Estimated by a model fitted to DFT

estimated HSE06 gives C on Mo's site next to interstitial Fe in bulk 2H-MoS2 (remark: shallow levels aren't counted) a thermodynamic 0/-1 level above the valence band of 1.3 eV.

estimated HSE06 predicts that the first-neighbour pair formed by interstitial C and the Sn-on-Si substitution in β-Si3N4 (remark: shallow levels aren't counted) has a transition level above valence band (+1/0) of 2.03 eV.

ML-r2SCAN gives the Fe interstitial, q = +3 in AlN (wurtzite) a migration enthalpy of 2.08 eV.

ML-HSE06 predicts that a missing Al atom beside S replacing an O atom in θ-Al2O3 (space group C2/m) (remark: shallow levels aren't counted) has a +4/+3 thermodynamic level below the CBM of 5.88 eV.

surrogate HSE06 gives a complex of a Be atom occupying an In site and a Sr_In substitution in bixbyite In2O3 (remark: shallow levels aren't counted) a (0/-1) level measured from the valence band maximum of 1.52 eV.

estimated HSE06 gives Cl at a site normally held by C and the Sc_Si substitutional defect on neighbouring sites in 4H-SiC (space group P63mc) (remark: shallow levels aren't counted) a charge transition level (0/-1) below the conduction band minimum of 0.3 eV.

surrogate HSE06 gives a complex of N at an interstitial site and substitutional Be on the Ti site at nearest-neighbour separation in rutile TiO2 a binding energy of the pair in charge state +1 of 1.65 eV.

ML-HSE06 predicts that the Cu_Si-Ge_Si pair in alpha-quartz SiO2 (remark: shallow levels aren't counted) has a thermodynamic charge transition level (-2/-3) from the valence band of 4.96 eV.

estimated HSE06 gives a complex of an As atom occupying a Hf site and Ca substituting for Hf in polar orthorhombic HfO2 (space group Pca21) a binding energy for E_F pinned at the host's own trapped hole's level of 0.81 eV.

ML-HSE06 gives C on Zr's site next to interstitial Cr in Hf0.5Zr0.5O2 in hafnia's polar orthorhombic form, with Hf and Zr in alternate (001) planes (remark: shallow levels aren't counted) a -4/-5 thermodynamic level (from VBM) of 5.39 eV.

ML-HSE06 gives the Te_O-V_Zr complex in monoclinic ZrO2 a binding energy (positive if they attract) (Te_O(0) + v_Zr(-4) → Te_O–v_Zr(-4)) of 2.19 eV.

surrogate HSE06 gives the As_P-Si_Ga complex in zinc-blende GaP a fixed-charge binding energy for As_P(0) + Si_Ga(+1) → As_P–Si_Ga(+1) of 0.02 eV.

ML-predicted r2SCAN gives the Cr interstitial carrying total charge 0 in ZnO (wurtzite) a diffusion barrier of 0.89 eV.

ML-HSE06 gives the S_O-Sr_Ge complex in rutile GeO2 (remark: shallow levels aren't counted) a transition level for +2/0 relative to the VBM of 1.68 eV.

surrogate HSE06 gives a B atom occupying a Be site next to Ge in place of one Be atom in wurtzite BeO a binding energy (Fermi level at the conduction band's bottom) of -0.87 eV.

ML-HSE06 predicts that a vacancy on the As sublattice adjacent to one W atom in place of a host In atom in CuAu-I ordered InGaAs2 (space group P-4m2) (an ordered alloy) has an equilibrium binding energy at mid-gap of 0 eV.

ML-estimated HSE06 predicts that the Mn interstitial in the +2 charge state in LiTaO3 (space group R3c) (rhombohedral) has a hopping barrier for long-range diffusion of 1.48 eV.

surrogate HSE06 gives F at an interstitial site immediately neighbouring one Na atom in place of a host Ga atom in wurtzite GaN (space group P63mc) (remark: shallow levels aren't counted) a E(+1/0) − E_VBM of 0.41 eV.

surrogate HSE06 gives a nearest-neighbor pair of iodine substituting for carbon and germanium in place of one carbon atom in C (space group Fd-3m) a binding energy associated with Ge_C(0) + I_C(+2) → Ge_C–I_C(+2) of -0.7 eV.

estimated HSE06 gives the Nb-on-Hf substitution in the first coordination shell of substitutional Fe on the Si site in zircon-type HfSiO4 a binding energy (positive if they attract) (Fe_Si(0) + Nb_Hf(+1) → Fe_Si–Nb_Hf(+1)) of 0.3 eV.

ML-estimated r2SCAN predicts that interstitial I atoms carrying total charge -1 in cuprite Cu2O has a hopping barrier for long-range diffusion of 0.34 eV.

surrogate HSE06 gives N(i) carrying total charge 0 in silicon a migration barrier of 1.08 eV.

ML-estimated HSE06 gives Te on O's site next to Zn on Ga's site in InGaZnO4 (space group P2/m) (an ordered alloy) a binding energy (positive if they attract) (between neutral defects) of 1.41 eV.

ML-predicted HSE06 predicts that the first-neighbour pair formed by substitutional S on the Ge site and the Mn interstitial in diamond-cubic Ge (space group Fd-3m) has a complex binding energy, S_Ge(0) + Mn_i(+1) → S_Ge–Mn_i(+1) of 1.44 eV.